Surrogate-model predictions

* Ag, diffusion of interstitial He: estimated r2SCAN migration barrier 0.12 eV
* O1 Zn1, vacancy-assisted diffusion of substitutional Te on O sites, 2+ charge state: ML-predicted r2SCAN migration barrier 2.07 eV
* GaP in F-43m, N migration by the interstitial mechanism, zinc-blende, charge -3: ML-estimated HSE06 migration barrier 1.57 eV
* ZrO2 in P21/c, C migration by the vacancy mechanism, monoclinic, on O's site, paired with a vacancy of O, charge +2: ML-estimated HSE06 migration barrier 2.26 eV
* As1 Ga1, vacancy-assisted diffusion of substitutional Cl on As sites, 1- charge state: ML-predicted HSE06 migration barrier 2.73 eV
* Y2O3 in Ia-3, Cd migration by the vacancy mechanism, bixbyite, on Y's site, paired with a vacancy of Y, charge -4: surrogate HSE06 migration barrier 2.38 eV
* Hf1 O4 Si1 in I41/amd, no. 141, vacancy-assisted diffusion of substitutional P on O sites, zircon-type, 1- charge state: ML-estimated r2SCAN migration barrier 3.94 eV
* In2 O3 in Ia-3, no. 206, diffusion of interstitial Cr, bixbyite, 1+ charge state: ML-predicted HSE06 migration barrier 0.82 eV
* Al2 O3 in R-3c, no. 167, vacancy-assisted diffusion of substitutional Cu on Al sites, corundum, 4- charge state: estimated r2SCAN migration barrier 2.31 eV
* Ga1 Sb1, diffusion of interstitial Co, 2+ charge state: surrogate r2SCAN migration barrier 0.55 eV
* Se1 Zn1, vacancy-assisted diffusion of substitutional F on Se sites, 3+ charge state: ML-r2SCAN migration barrier 1.6 eV
* S1 Zn1 in F-43m, no. 216, diffusion of interstitial Se, zinc-blende, 1+ charge state: ML-predicted r2SCAN migration barrier 0.82 eV